Output of a DFT surrogate for known or invented materials (not simulated directly).

ML-r2SCAN with HSE06 band edges gives Sn on Ag's site in AgIn5S8 [F-43m] (in the growth that favours it most) (remark: further charges may be stable) a formation energy (EF = Eg/2) of -0.95 eV.
ML-r2SCAN, quasi-harmonic to first order predicts that NaRa₃La₃Si₆O₂₀ [Ama2] has a r²SCAN orientation-averaged coefficient of linear thermal expansion at 300 K of 7.9 ppm/°C.
ML-DFT-HSE06 predicts that the point defect N_{S} in Mg₆SeS₅ [C2/m] (remark: further charges may be stable) has a (0/-1) defect level above the top of the valence band of 0.44 eV.
ML-DFT-HSE06 predicts that Cs2FrY(BH4)6 [Fm-3] has an electronic contribution to the dielectric constant of 2.49.
ML-DFT-r2SCAN predicts that the crystalline V₃Ru/a-HfO₂ interface, with 2 O/nm² at the interface (remark: a learned potential made the glass; this method failed a lab check) has an effective metal work function of 3.94 eV.
ML-r2SCAN+rVV10 with HSE06 band edges predicts that Ru(0001)/LaAlO₃(112̄0) has an electron Schottky barrier of 1.77 eV.
ML-DFT-r2SCAN predicts that the Sc₆FeRu₅(112) surface [Immm] has a surface formation energy of 1.99 J/m2.
ML-r2SCAN+rVV10 with HSE06 band edges predicts that the point defect Zn_{Sc} in Sr₃Mg₃Sc₂Sb₃As₃ [Pnma] (in the growth environment that most promotes this defect) (remark: further charges may be stable) has a formation energy (EF = Eg/2) of 0.56 eV.
ML-G0W0 with spin-orbit coupling gives Mg₃Sn₂HgAs₄Se₂ [P2₁/c] an estimated band gap of 1.14 eV.
ML-r2SCAN+rVV10 predicts that Cs₂Sn₂Se₂S [P1̄] has a hole effective mass mh* of 1.17 m0.
ML-DFT-r2SCAN predicts that Ca₅B₄TeO₁₄ [P4/mnc] (T = 300 K) has a kL (no isotope scattering) of 1.53 W m-1 K-1.
ML-r2SCAN+rVV10 predicts that CaH₂(100) on top of KErS₂(101̄4) (remark: this method failed a lab check) has a work per unit area to separate the interface into two free surfaces of 0.73 J/m2.
ML-r2SCAN+rVV10 gives Ca₂Ga₂S₅ [P3̄m1] an E_f of -1.51 eV per atom.
ML-r2SCAN+rVV10 gives amorphous Sn83Zn17 oxide (remark: a learned potential made the glass) an energy of formation of -1.72 eV per atom.
ML-DFT-HSE06 gives GdAsMg₂O₆ [Pm] an estimated band gap of 5.12 eV.
ML-r2SCAN+U gives La₂Mg₁₇O₂₀ [Cmcm] a hole effective mass mh* of 2.86 m0.
ML-DFT-r2SCAN predicts that the ordered Mg₁.₈₇₅Cd₀.₁₂₅C(100) surface [F4̄3m] has an ionization potential (IP) of 3.37 eV.
ML-DFT-r2SCAN gives the (131) surface of RbCuThTe3 [Cmcm] a surface formation energy of 0.34 J/m2.
ML-HSE06 + spin-orbit coupling gives the GaAsSb (Sb fraction 0.75)–In₀.₃₁₂₅Al₀.₃₇₅Ga₀.₃₁₂₅As₀.₆₈₇₅Sb₀.₃₁₂₅ heterointerface, coherently strained to (001)-oriented GaAs (remark: this method failed a lab check) a CBO (In₀.₃₁₂₅Al₀.₃₇₅Ga₀.₃₁₂₅As₀.₆₈₇₅Sb₀.₃₁₂₅ relative to GaAs₀.₂₅Sb₀.₇₅) of -0.06 eV.
ML-DFT-r2SCAN gives the Hf₂Zr₆Fe₃N₃(101) surface [Pm] a workfunction of 3.46 eV.
ML-r2SCAN+rVV10 gives BL NbReTe₄ (remark: this method failed a lab check) an energy per unit area required to separate the layers of 0.347 J/m2.
an ML model of a dielectric-dependent hybrid + spin-orbit coupling gives the LaYO₃–KTa₀.₇₅Nb₀.₂₅O₃ heterointerface, coherently strained to (001)-oriented PbHf₀.₂₅Sn₀.₇₅O₃ (remark: this method failed a lab check) a CBO (KTa₀.₇₅Nb₀.₂₅O₃ relative to LaYO₃) of -3.40 eV.
ML-r2SCAN with HSE06 band edges gives NiAs₂/6H-SiC(0001) (remark: this method failed a lab check) an electron Schottky barrier of 0.98 eV.
ML-r2SCAN+rVV10 with HSE06 band edges predicts that ML WSSe (S side down) in contact with NiSi₂(110) (remark: this method failed a lab check) has an electron Schottky barrier of 0.87 eV.
ML-r2SCAN+U on a learned potential's paths predicts that vacancy-mediated oxygen self-diffusion in Mn₂Ga₂O₇ [Fd3̄m] (ion charge: -2, path: the easiest) has an E_mig of 0.80 eV.
ML-r2SCAN+U+rVV10 gives Na₂CeNpBr₈ [P1̄] an electron band mass of 23.6 m0.
ML-r2SCAN+rVV10 gives Rh(111)/TeO₂(101) (remark: this method failed a lab check) a reversible work per unit area to separate the interface into two free surfaces of 1.20 J/m2.
ML-r2SCAN+rVV10 with HSE06 band edges gives Rh(001) on Sb2O3(100) (valentinite structure) an electron Schottky barrier of 1.60 eV.
ML-DFT-HSE06 gives Y₂GaFeO₆ [P2₁/c] an electronic contribution to the dielectric constant of 4.47.
ML-DFT-r2SCAN gives one aluminum and one manganese atom with their lattice sites swapped in Pt₂MnAl [R3̄] (charge: 0) a site-exchange energy for two neighboring atoms of 0.32 eV.
ML-DFT-r2SCAN gives BaSc₂(P₂O₇)₂ [P1̄] a static relative permittivity of 8.6.
ML-r2SCAN+rVV10 predicts that Ga₁₂Te₉As₄Se₃ [I4/m] has a bulk modulus K of 36.5 GPa.